Machine-learning estimates, not calculations

When the Mn interstitial and the K-on-Al substitution side by side in θ-Al2O3 is calculated with estimated HSE06 (remark: shallow levels aren't counted), the thermodynamic +3/+2 level above the valence band is 0.16 eV. When aluminum substituting for zirconium paired with titanium replacing a zirconium atom in HfZrO4 (Pc) (an ordered alloy) is calculated with surrogate HSE06 (remark: shallow levels aren't counted), the energy of the +1/0 transition above the valence band top is 0.72 eV. When the nearest-neighbour pair of a single Mn atom replacing Ga and the O vacancy in InGaZnO4 (P2/m) (an ordered alloy) is calculated with ML-HSE06 (remark: shallow levels aren't counted), the +3/+2 thermodynamic level (from VBM) is 0.35 eV. When C on Hf's site next to Mn on Hf's site in o-HfO2 (Pca21) is calculated with ML-predicted HSE06 (remark: shallow levels aren't counted), the +1/0 level, VBM-referenced is 1.56 eV. We ran estimated HSE06 on an interstitial Mn atom in the first coordination shell of Si substituting for Y in bixbyite Y2O3 (remark: shallow levels aren't counted) and found that its +1/0 level relative to the VBM is 4.35 eV. We ran ML-HSE06 on the O_F-Zn_Ca pair in CaF2 (Fm-3m) (remark: shallow levels aren't counted) and found that its transition level for -1/-3 relative to the VBM is 8.77 eV. When a nearest-neighbor pair of a tin atom occupying a silicon site and gold at a carbon site in 4H-SiC is calculated with ML-predicted HSE06 (remark: shallow levels aren't counted), the E(+2/+1) − E_VBM is 0.14 eV. When substitutional S on the Si site with an extra Cu atom between lattice sites as its nearest neighbour in c-Si is calculated with ML-HSE06 (remark: shallow levels aren't counted), the position of the +1/0 level above the VBM is 0.83 eV.